Estimates, from a fitted model

ML-estimated volume per atom [Å³]
Rb4La3U2P5O25, 16.3
USb2Ir (P4/nmm), 22
Ba2ThSe6, 30
AcMg2N2Cl, 17.0
CsScUTe5, 34
PuWSO7, 14.1
Rb2PuGe3S8 (P212121), 26